BaBeSe$_4$Si (110) in Ama2 was studied in ML-r²SCAN+D4, where its ionization energy equals 5.9 eV. Within ML-r²SCAN and HSE06, Sr<sub>2</sub>CaV<sub>4</sub>Ni<sub>3</sub>O<sub>16</sub> in I-42d, no. 122 is found to have a static ε<sub>r</sub> of 12. Within ML-r2SCAN, the (110) facet of Cu<sub>3</sub>ZnSe<sub>4</sub> in P-43m, no. 215 is found to have a r²SCAN adsorption energy of NH<sub>3</sub> of -1.0 eV. Within ML-r²SCAN+rVV10, the (100) facet of SrSe in Fm-3m, no. 225 is found to have an ionization energy of 4.8 eV. AcPdSi in P63/mmc was studied in ML-r2SCAN, where its modulus of rigidity equals 26 GPa. Within ML-HSE06, Sm on Ag's site in Ag2CdSiTe4 in I-42m (remark: further charges may be stable; 4f levels left out) is found to have a trap level E<sub>t</sub> − E<sub>v</sub> (1+/0) of 0.9 eV. The (310) facet of Ge<sub>3</sub>Te<sub>4</sub> in Fd-3m, no. 227 was studied in ML-RPBE, where its E<sub>vac</sub> − E<sub>F</sub> equals 4.6 eV. The (010) facet of Hf<sub>4</sub>Ge<sub>3</sub>Si in Pmm2, no. 25 was studied in an ML model of the study of adsorption in HSE06 (starting from r²SCAN's structures), where its energy of adsorption of CO from the Heyd–Scuseria–Ernzerhof (HSE06) functional equals -1.5 eV.